* CsNaO [P4/nmm, #129], 300 K: ML-r²SCAN lattice thermal conductivity κL 1.76 W/mK
* MnSO4 [Pnma], at 300 K: ML-r2SCAN+U lattice thermal conductivity κL 1.91 W/mK
* CsInOF3 [Pbam], at 300 K: ML-r2SCAN+U lattice thermal conductivity κL 1.17 W/mK
* InAgSe2 [C2/c], at 300 K: ML-r2SCAN+rVV10 lattice thermal conductivity κL 0.56 W/mK
* CdTi2SnO6 [Amm2, #38], 300 K: ML-r²SCAN lattice thermal conductivity κL 4.2 W/mK
* LiVSiO4 [Cmcm, #63], 300 K: ML-r2SCAN+U lattice thermal conductivity κL 16.3 W/mK
* AgAlRu2O6 [C2/c, #15], 300 K: ML-r²SCAN lattice thermal conductivity κL 4.5 W/mK
* ZnMnMgS4 [Imma, #74], 300 K: ML-r²SCAN lattice thermal conductivity κL 8.5 W/mK
* Cs2MnCl4 [Pbam, #55], 300 K: ML-r2SCAN+U lattice thermal conductivity κL 0.63 W/mK
* CdScS2Br [C2/m], at 300 K: ML-r2SCAN+rVV10 lattice thermal conductivity κL 1.52 W/mK
* Na2SnS3 [P21/c, #14], 300 K: ML-r²SCAN lattice thermal conductivity κL 0.86 W/mK
* ReO3Ba [P2/c, #13], 300 K: ML-r2SCAN+rVV10 lattice thermal conductivity κL 3.13 W/mK
* Tm2CuO4 [P4/ncc, #130], 300 K: ML-r²SCAN lattice thermal conductivity κL 6.8 W/mK
* Bi2CoTiO6 [P21/c, #14], 300 K: ML-r2SCAN+U lattice thermal conductivity κL 1.56 W/mK
* InTeCl [Pnnm, #58], 300 K: ML-r2SCAN+rVV10 lattice thermal conductivity κL 1.51 W/mK
* Pr2As2O7Cl2 [C2/m, #12], 300 K: ML-r²SCAN lattice thermal conductivity κL 2.05 W/mK
* Ba2V2O7 [C2/m, #12], 300 K: ML-r²SCAN lattice thermal conductivity κL 1.26 W/mK
* Sr2IrO4 [Fddd, #70], 300 K: ML-r²SCAN lattice thermal conductivity κL 5.0 W/mK
* NaSbS3 [R-3, #148], 300 K: ML-r2SCAN+rVV10 lattice thermal conductivity κL 2.87 W/mK
* TlMgF6 [P-1, #2], 300 K: ML-r²SCAN lattice thermal conductivity κL 2.96 W/mK
* AlSeF [C2/m, #12], 300 K: ML-r2SCAN+rVV10 lattice thermal conductivity κL 5.1 W/mK
* Ba8O4Se3S [R-3m], at 300 K: ML-r2SCAN+rVV10 lattice thermal conductivity κL 1.48 W/mK
* Fe2VSn [Fm-3m, #225], 300 K: ML-r²SCAN lattice thermal conductivity κL 12.4 W/mK
* RbBaVSe4 [P21/m, #11], 300 K: ML-r²SCAN lattice thermal conductivity κL 0.43 W/mK
* SrAgYSe3 [P21/m, #11], 300 K: ML-r²SCAN lattice thermal conductivity κL 1.37 W/mK
* CuMnSnO4 [Ama2, #40], 300 K: ML-r2SCAN+U lattice thermal conductivity κL 4.6 W/mK
* CsBaCa3Sn6P15 [C2, #5], 300 K: ML-r2SCAN+rVV10 lattice thermal conductivity κL 1.37 W/mK
* Sr2Cd2P3 [C2/m, #12], 300 K: ML-r2SCAN+rVV10 lattice thermal conductivity κL 2.26 W/mK
* LiBC4O8 [Cmcm, #63], 300 K: ML-r²SCAN lattice thermal conductivity κL 2.01 W/mK
* BaMg2CaSb2O [I4mm, #107], 300 K: ML-r2SCAN+rVV10 lattice thermal conductivity κL 3.39 W/mK
* BiPoS [Pbca, #61], 300 K: ML-r²SCAN lattice thermal conductivity κL 1.12 W/mK
* NiCr2O4 [Ima2, #46], 300 K: ML-r2SCAN+U lattice thermal conductivity κL 16.1 W/mK